A fitted model's guesses for materials that may not exist (not first-principles results).

| crystal | functional | remark | unrelaxed work of separation [J/m²] |
|---|---|---|---|
| AuY/a-SiO2 | ML-r²SCAN | a learned potential made the glass | 2.00 |
| crystalline Hf3AlN4/a-ZrO2, interfacial oxygen 4.5 nm⁻² | ML-r²SCAN | a learned potential made the glass | 5.53 |